Rough figures, taken from calculations and perturbed at random

Compound; Space group; Case; Functional; Remark; Binding energy (positive if they attract) (between neutral defects) [eV]
o-HfO2; Pca2_1; O–F defect pair (O_i–F_O); approximate HSE06; the host may rearrange around F_O–O_i(0); 3.26